Compound; Space group; Case; Method; Remark; Transition level above valence band (0/-1) [eV]
monoclinic BaLaTaO₅; No. 15; tungsten-on-tantalum substitution (W_Ta); ML-r2SCAN with HSE06 band edges; further charges may be stable; 4.34
CdTe2; Pa-3; As on Te's site; ML-HSE06; further charges may be stable; 0.00
SrCa(CS3)2; Pmc21; Zn on Ca's site; ML-HSE06; further charges may be stable; 3.09
orthorhombic InGaAlSb₃; No. 44; magnesium-on-indium substitution (Mg_In); ML-r2SCAN+rVV10 with HSE06 band edges; further charges may be stable; 0.01
rhombohedral Zn₄Se₃S; No. 160; phosphorus-on-selenium substitution (P_Se); ML-r2SCAN with HSE06 band edges; further charges may be stable; 0.44
rhombohedral In₂AsP; No. 160; carbon-on-phosphorus substitution (C_P); ML-HSE06; further charges may be stable; 0.03
cubic ZrOS; No. 198; niobium-on-zirconium substitution (Nb_Zr); ML-HSE06; further charges may be stable; 2.63
Mg3Te2Se; Cc; Bi on Te's site; ML-r2SCAN+rVV10 with HSE06 band edges; further charges may be stable; 1.46
tetragonal CsNO₂; No. 138; oxygen vacancy (V_O); ML-r2SCAN with HSE06 band edges; further charges may be stable; 3.90
rhombohedral Zn₄SeS₃; No. 160; copper-on-zinc substitution (Cu_Zn); ML-r2SCAN with HSE06 band edges; further charges may be stable; 0.91
Sc2W3O12; Pbcn; C on O's site; ML-r2SCAN with HSE06 band edges; further charges may be stable; 3.80
monoclinic Ca₄NdO(BO₃)₃; No. 8; oxygen vacancy (V_O); ML-r2SCAN+rVV10 with HSE06 band edges; "further charges may be stable; 4f levels left out"; 5.59
hexagonal CaPo; No. 194; lithium-on-calcium substitution (Li_Ca); ML-r2SCAN with HSE06 band edges; further charges may be stable; 0.07
orthorhombic Al₂SiO₅; No. 58; magnesium-on-aluminum substitution (Mg_Al); ML-r2SCAN with HSE06 band edges; further charges may be stable; 2.18
tetragonal Bi₂O₃; No. 77; bismuth vacancy (V_Bi); ML-HSE06; further charges may be stable; 1.12
monoclinic Zn₂Ge₃O₈; No. 9; nitrogen-on-oxygen substitution (N_O); ML-HSE06; further charges may be stable; 1.99